Calculated results with some random noise added

Calculations on the Te-on-Si substitution adjacent to Sb substituting for Si in diamond cubic Si with approximate HSE06 yield an energy gain upon Sb_Si(+1) + Te_Si(0) + e⁻ → Sb_Si–Te_Si(0) of 0 eV.
With approximate HSE06, we obtain for the oxygen vacancy paired with interstitial hydrogen in alpha-Al2O3 (space group R-3c) a (-1/-3) level measured from the valence band maximum of 7.67 eV.
With approximate HSE06, we obtain for a nearest-neighbor pair of a vacancy on the nitrogen site and carbon substituting for nitrogen in beta-Si3N4 a stabilization energy of the pair in C_N(-1) + v_N(-2) → C_N–v_N(-3) of -0.39 eV.
With approximate HSE06, we obtain for Ag(i) in the +2 charge state in GeO2 (space group P42/mnm) (rutile, unpaired electrons: 1) a migration energy (along [0 0 1]) of 0.49 eV.
With approximate HSE06, we obtain for the O_i-O_i pair in 4H-SiC (remark: O_i–O_i(+2) can rearrange into a lower defect) a transition level for +2/0 relative to the VBM of 1.08 eV.
Calculations on the Si_Hf-H_i complex in hafnon, HfSiO4 with approximate HSE06 yield a location of ε(+1/-1) above the valence band edge of 3.97 eV.
With approximate HSE06, we obtain for a single C vacancy directly beside the P-on-C substitution in diamond (C) a binding energy (positive if they attract) (Fermi level at mid-gap) of 7.4 eV.
Calculations on Li on Al's site next to Mg on Al's site in 2H-AlN with approximate HSE06 yield a -1/-2 ionization level above the VBM of 1.72 eV.
With approximate HSE06, we obtain for the 1NN complex of substitutional B on the Ge site with the V_Ge defect in zinc-blende SiGe (space group F-43m) (an ordered alloy) (remark: B_Ge–v_Ge(0) can rearrange into a lower defect; v_Ge(0) can rearrange into a lower defect) a neutral complex dissociation energy of 0.64 eV.
Calculations on Cd on Ga's site next to a vacancy of Ga in wurtzite GaN with approximate HSE06 (remark: Cd_Ga–v_Ga(0) can rearrange into a lower defect; the host may rearrange around Cd_Ga–v_Ga(0); Cd_Ga–v_Ga can rearrange into a lower defect) yield a binding energy for all-neutral constituents of 0.99 eV.
Calculations on the -4 state of substitutional Zn on the Al sublattice diffusing with a Al vacancy in AlAs (zinc-blende) with approximate HSE06 (remark: The guest and the vacancy have formal charges of one sign, so they may repel, and be kept together only by the definition) yield a long-range migration barrier (in all three dimensions) of 1.67 eV.
Calculations on N on O's site next to interstitial H in anatase TiO2 with approximate HSE06 yield a E_B (neutral) of 2.52 eV.
Calculations on N(S) diffusing via V(S) in the +1 charge state in ZnS (space group F-43m) (zinc-blende) with approximate HSE06 yield a kinetic barrier to long-range diffusion (in all three dimensions) of 3.16 eV.
Calculations on the P_Si-H_i pair in alpha-quartz SiO2 with approximate HSE06 (remark: P_Si–H_i(+2) is lower with its parts further apart) yield a binding energy (positive if they attract) (P_Si(+1) + H_i(+1) → P_Si–H_i(+2)) of -1.67 eV.
With approximate r2SCAN, we obtain for Zn_int(+2) in WSe2 (bulk 2H) a rate-limiting migration barrier (within the (0 0 1) plane) of 0.75 eV.
Calculations on a vacancy of La next to a vacancy of O in rhombohedral perovskite LaAlO3 with approximate HSE06 yield a +1/0 thermodynamic level (from VBM) of 0.28 eV.
Calculations on the N_O-V_Sc pair in C-type Sc2O3 with approximate HSE06 yield a transition level above valence band (+2/+1) of 1.69 eV.
With approximate HSE06, we obtain for a nearest-neighbor pair of Si in place of one Hf atom and a Ga atom occupying a Hf site in Hf0.5Zr0.5O2 in hafnia's polar orthorhombic form, with Hf and Zr in alternate (001) planes a thermodynamic 0/-1 level above the valence band of 0.76 eV.
With approximate HSE06, we obtain for a complex of the C-on-O substitution and Mg occupying one Hf site at nearest-neighbour separation in monoclinic HfO2 an energy of the -2/-4 transition above the valence band top of 3.96 eV.
With approximate r2SCAN, we obtain for F atom at an interstitial site in TiC (rock-salt) a migration enthalpy (in all three dimensions) of 4.1 eV.
With approximate HSE06, we obtain for the N_P substitutional defect and substitutional N on the P site side by side in zinc-blende GaP (space group F-43m) an energy lowering upon pairing, N_P(0) + N_P(0) + e⁻ → N_P–N_P(-1) of 0.04 eV.
With approximate HSE06, we obtain for the Ca_Ga-V_O complex in β-Ga2O3 a fixed-charge binding energy for Ca_Ga(-1) + v_O(0) → Ca_Ga–v_O(-1) of 0.52 eV.
Calculations on a Be_Ga substitution next to a hydrogen interstitial in zinc-blende GaSb with approximate HSE06 yield a binding energy evaluated at the valence band's top of 0.49 eV.
Calculations on interstitial N atoms carrying total charge -3 in orthorhombic YF3 with approximate r2SCAN (remark: r2SCAN's barrier changed by +0.31 eV from the smaller supercell to the larger, so it may not be converged in the cell's size) yield a long-range migration barrier (along [0 0 1]) of 1.54 eV.
Calculations on La on Ca's site next to La on Ca's site in fluorite CaF2 with approximate HSE06 yield a complex binding energy for total charge +2 of -0.31 eV.
With approximate HSE06, we obtain for B occupying one Mg site next to the O monovacancy in rock-salt MgO (remark: B_Mg–v_O can rearrange into a lower defect) a binding energy (positive if they attract) (Fermi level at mid-gap) of 0.51 eV.
With approximate HSE06, we obtain for P on S's site next to P on S's site in molybdenite (MoS2) (space group P63/mmc) (remark: P_S–P_S(-1) has its parts in two layers; P_S–P_S(-2) has its parts in two layers) a ε(-1/-2) − E_V of 0.49 eV.
With approximate r2SCAN, we obtain for migration of interstitial arsenic in La2O3 (space group P-3m1) (hexagonal, charge +3) (remark: The lowest form's or the saddle's largest moves, in the smaller cell and then in HSE06, add up to over 0.8 Å, so HSE06's value is less sure) a hopping barrier for long-range diffusion (within the (0 0 1) plane) of 2.09 eV.
Calculations on Si migration by the interstitial mechanism in ZrO2 (space group P21/c) (monoclinic, charge +4) with approximate HSE06 yield a rate-limiting migration barrier (within the (1 0 0) plane) of 2.46 eV.
With approximate r2SCAN, we obtain for Ar atom at an interstitial site carrying total charge 0 in In2O3 (space group Ia-3) (bixbyite) an energy barrier for diffusion (excluding formation) (in all three dimensions) of 2.32 eV.
With approximate HSE06, we obtain for substitutional silicon on the germanium sublattice paired with a hydrogen interstitial in Ge-I a binding energy (positive if they attract) (Fermi level at the valence band's top) of 0.29 eV.
Calculations on the first-neighbour pair formed by Be occupying one In site and C occupying one P site in zinc-blende InP (space group F-43m) with approximate HSE06 yield a binding energy (positive if they attract) (between neutral defects) of -0.34 eV.